The following values are all machine-learning estimates of the named functional's results, rather than calculations or measurements. Some random noise has been added.

Modelling an interstitial Fe atom added to a monovacancy with one P substituted in its first shell in Ge with surrogate HSE06, one finds that the trapping energy (energy released when the neutral cluster binds one more neutral interstitial) is about 4.1 eV.
If surrogate HSE06 is used for the nearest-neighbour configuration of Sr occupying one Ge site and the Zr-on-Si substitution in SiGe, ordered as zinc blende (the real alloy is random), the resulting pairing energy (isolated neutral defects minus neutral pair, positive if bound) is 2.5 eV.
As for the O_i defect immediately neighbouring the Cu-on-Ge substitution in SiGe, ordered as zinc blende (the real alloy is random), the neutral binding energy (referenced to the two isolated neutral defects, positive if pairing is favoured) with surrogate HSE06 comes out at 1.0 eV.
The entry for Hf at an interstitial site immediately neighbouring interstitial Zr in Ge (Fd-3m) records the surrogate HSE06 binding energy (cost of moving the two defects far apart, all species neutral) as 1.8 eV.
Turning to the C_Si substitutional defect at the interface that SiGe(001) forms with ScGa (remark: an idealized interface), the surrogate r2SCAN interfacial segregation energy amounts to 0.0 eV.
With exchange and correlation described by surrogate r2SCAN+rVV10, the relaxed work of separation (cost per unit area of detaching the film, with the impurity on the more favourable face) for Ru(0001) on CrB-type TaB(111) with 3.3e14 atoms/cm² of H where the two meet (remark: this method has passed no lab check, and failed one on pairs that react) is 4.65 J/m².
Entry for the Mo interstitial at the Ni2Ge/Si(110) interface (remark: an idealized interface): surrogate r2SCAN segregation energy = -1.6 eV.
Turning to interstitial Au bound to the Be3V complex in Ge (Fd-3m), the surrogate HSE06 neutral-interstitial binding energy amounts to about 4.2 eV.
Going by surrogate HSE06, the binding energy for substitutional Cd and an interstitial Li atom in adjacent positions in the silicon lattice (remark: all defects neutral) should be 1.3 eV.
Based on surrogate HSE06, the pair binding strength (energy by which the neutral pair lies below its separate neutral constituents) for a single C atom replacing As paired with an extra Hf atom between lattice sites at nearest-neighbour distance in AlAs is estimated at 2.3 eV.
The bulk-to-interface transfer energy (dopant energy at the best interface site minus that in the semiconductor) obtained with surrogate r2SCAN for Pt2Si on Si(111) with an extra Cu atom between lattice sites at the interface (remark: an idealized interface) is -1.7 eV.
Here the relaxed work of separation (cost per unit area of detaching the film, with the impurity on the more favourable face) for the interface between TiN(001) and TiSi(210) (FeB structure) containing 0.10 ML of C (remark: this method has passed no lab check, and failed one on pairs that react) is given by surrogate r2SCAN+rVV10 as about 1.74 J/m².
The surrogate HSE06 value of the association energy (energy released on pairing, with all species neutral) for interstitial B in the first coordination shell of the H_As substitutional defect in zinc-blende GaAs is 4.1 eV.
The predicted defect binding energy (pair and separate parts all uncharged, positive means bound) for Bi occupying one Ge site and a single As atom replacing Ge in adjacent positions in the Ge (Fd-3m) lattice, using surrogate HSE06, is 0.8 eV.
If you need the bulk-to-interface segregation energy for N on a host lattice site at the interface of Zn (hcp) on Si(110) (remark: an idealized interface), surrogate r2SCAN gives -2.1 eV.
The table lists the surrogate HSE06 binding energy (separated minus paired, all defects neutral) for interstitial Ti paired with the Pd interstitial at nearest-neighbour distance in Si as 1.1 eV.
The short answer is that the surrogate r2SCAN segregation energy per dopant atom for Te on a host lattice site at the plane of contact between Mo3Si (A15) and Si(111) (remark: an idealized interface) is -1.2 eV.
Going by surrogate r2SCAN, the segregation energy per atom (most stable interface position minus a position inside the semiconductor) for the Ni3Ge/Si(111) heterointerface hosting one Ni atom in an interstitial position (remark: an idealized interface) should be -1.5 eV.
